| formula | theory | work of separation without relaxation [J m-2] |
|---|---|---|
| monolayer zirconium diselenide/hafnium nitride (100) | ML-r2SCAN+rVV10 | 1.8 |
| monolayer MoSe2 on Pt(111) | ML-r2SCAN+rVV10 | 1.1 |